## ZnHg3Se4 (space group P-43m), Tb on Zn's site
ML-r²SCAN with HSE06 band edges results
remark: further charges may be stable; 4f levels left out
(+1/0) defect level above the top of the valence band: 0.43 eV

## bismuth in nickel at 800 K
ML-DFT-r2SCAN results
grain boundary segregation free energy: -1.14 eV

## perovskite bismuth indate (space group Pna21), point defect Sn_Bi, Δμ at the growth limit of lowest defect ΔHf
ML-r²SCAN with HSE06 band edges results
remark: further charges may be stable
formation energy (EF = Eg/2): 1.48 eV

## monoclinic Rh2FeCr2O10 (space group Cc)
ML-r²SCAN+U results
modulus of rigidity (G): 86 GPa

## monoclinic PbCaRb6Cl14 (space group Cm)
ML-DFT-HSE06 results
predicted VBM–CBM gap: 1.57 eV

## tetragonal Co2GeO6(221) (space group P42/mnm)
ML-DFT-r2SCAN results
E_vac − EF: 6.82 eV

## CdZnO2 (space group Cmc21)
ML-DFT-r2SCAN results
mh*: 1.72 m_0

## monoclinic Al2CuNi2 (space group C2/c)
ML-DFT-r2SCAN results
resistivity ρ at 300 K: 9.3 μΩ-cm